## amorphous In46B26Sn17Ta11 oxide
ML-r2SCAN+rVV10 results
remark: a learned potential made the glass
gravimetric density: 6.14 g/cm3

## amorphous Sn84Ga16 oxide
ML-r2SCAN+rVV10 results
remark: a learned potential made the glass
gravimetric density: 6.43 g/cm3

## non-crystalline 71.3TiO$_2$–12.9La$_2$O$_3$–11.7GeO$_2$–4.1Ta$_2$O$_5$ (mol%)
ML-r2SCAN+rVV10 results
remark: a learned potential made the glass
gravimetric density: 4.98 g/cm3

## non-crystalline Si$_{0.68}$Sc$_{0.32}$O$_{0.114}$N$_{1.151}$
ML-r2SCAN+rVV10 results
remark: a learned potential made the glass
gravimetric density: 3.25 g/cm3

## amorphous P20Se80
ML-r2SCAN+rVV10 results
remark: a learned potential made the glass
gravimetric density: 3.90 g/cm3

## amorphous Hf49Si37Al14 oxide
ML-r2SCAN+rVV10 results
remark: a learned potential made the glass
gravimetric density: 5.88 g/cm3

## a-Ni$_{70}$P$_{21}$Co$_9$
ML-DFT (r2SCAN) results
remark: a learned potential made the glass
gravimetric density: 8.14 g/cm3

## non-crystalline 83.7SiO$_2$–16.3Ga$_2$O$_3$ (mol%)
ML-r2SCAN+rVV10 results
remark: a learned potential made the glass
gravimetric density: 2.76 g/cm3

## non-crystalline 65.4Al$_2$O$_3$–21.5La$_2$O$_3$–13.1SiO$_2$ (mol%)
ML-r2SCAN+rVV10 results
remark: a learned potential made the glass
gravimetric density: 4.01 g/cm3

## amorphous Si51La26Hf23 oxide
ML-r2SCAN+rVV10 results
remark: a learned potential made the glass
gravimetric density: 5.03 g/cm3

## non-crystalline 68.4SiO$_2$–31.6Nb$_2$O$_5$ (mol%)
ML-r2SCAN+rVV10 results
remark: a learned potential made the glass
gravimetric density: 3.15 g/cm3

## amorphous Sb15Ge44P41
ML-r2SCAN+rVV10 results
remark: a learned potential made the glass
gravimetric density: 4.49 g/cm3

## a-Ca$_{49}$W$_{33}$La$_{18}$
ML-DFT (r2SCAN) results
remark: a learned potential made the glass
gravimetric density: 5.28 g/cm3

## non-crystalline Sb$_{14}$Ga$_7$Te$_{74}$Sn$_5$
ML-r2SCAN+rVV10 results
remark: a learned potential made the glass
gravimetric density: 5.79 g/cm3

## non-crystalline Hf$_{0.65}$Y$_{0.35}$O$_{0.73}$N$_{0.73}$
ML-r2SCAN+rVV10 results
remark: a learned potential made the glass
gravimetric density: 8.21 g/cm3

## non-crystalline La$_{0.49}$Al$_{0.32}$Hf$_{0.19}$O$_{0.638}$N$_{0.638}$
ML-r2SCAN+rVV10 results
remark: a learned potential made the glass
gravimetric density: 6.17 g/cm3

## non-crystalline 27.4La$_2$O$_3$–31.8SiO$_2$–22.9SnO$_2$–17.8ZrO$_2$ (mol%)
ML-r2SCAN+rVV10 results
remark: a learned potential made the glass
gravimetric density: 5.39 g/cm3

## non-crystalline Sn$_{0.82}$Al$_{0.18}$O$_{1.535}$N$_{0.25}$
ML-r2SCAN+rVV10 results
remark: a learned potential made the glass
gravimetric density: 6.14 g/cm3

## non-crystalline 85.1SnO$_2$–8.6Ta$_2$O$_5$–4.6In$_2$O$_3$–1.7Ga$_2$O$_3$ (mol%)
ML-r2SCAN+rVV10 results
remark: a learned potential made the glass
gravimetric density: 6.82 g/cm3

## non-crystalline Si$_{30}$As$_{67}$S$_3$
ML-r2SCAN+rVV10 results
remark: a learned potential made the glass
gravimetric density: 3.98 g/cm3

## amorphous Fe75Ti7Co10Nb8
ML-DFT (r2SCAN) results
remark: a learned potential made the glass
gravimetric density: 7.67 g/cm3

## amorphous Sn63In19Ga18 oxide
ML-r2SCAN+rVV10 results
remark: a learned potential made the glass
gravimetric density: 6.48 g/cm3

## non-crystalline 49.2Nb$_2$O$_5$–17.5B$_2$O$_3$–33.3SiO$_2$ (mol%)
ML-r2SCAN+rVV10 results
remark: a learned potential made the glass
gravimetric density: 3.42 g/cm3

## non-crystalline 50.9SiO$_2$–30.8GeO$_2$–14.2B$_2$O$_3$–4.1P$_2$O$_5$ (mol%)
ML-r2SCAN+rVV10 results
remark: a learned potential made the glass
gravimetric density: 2.59 g/cm3

## non-crystalline 54.6ZrO$_2$–30.9SiO$_2$–11.3TeO$_2$–3.1La$_2$O$_3$ (mol%)
ML-r2SCAN+rVV10 results
remark: a learned potential made the glass
gravimetric density: 4.58 g/cm3

## amorphous Al65As27Mo8 oxide
ML-r2SCAN+rVV10 results
remark: a learned potential made the glass
gravimetric density: 3.83 g/cm3

## non-crystalline 27.4La$_2$O$_3$–48.4ZnO–24.2SnO$_2$ (mol%)
ML-r2SCAN+rVV10 results
remark: a learned potential made the glass
gravimetric density: 6.19 g/cm3

## non-crystalline 83.5Ta$_2$O$_5$–16.5BaO (mol%)
ML-r2SCAN+rVV10 results
remark: a learned potential made the glass
gravimetric density: 7.38 g/cm3

## a-Fe$_{44}$P$_{28}$Co$_{21}$Ni$_7$
ML-DFT (r2SCAN) results
remark: a learned potential made the glass
gravimetric density: 7.23 g/cm3

## amorphous Hf14Se86
ML-r2SCAN+rVV10 results
remark: a learned potential made the glass
gravimetric density: 5.10 g/cm3

## amorphous Sb21As7Se72
ML-r2SCAN+rVV10 results
remark: a learned potential made the glass
gravimetric density: 4.85 g/cm3

## non-crystalline 49ZnO–31HfO$_2$–17MgO–3SnO$_2$ (mol%)
ML-r2SCAN+rVV10 results
remark: a learned potential made the glass
gravimetric density: 6.79 g/cm3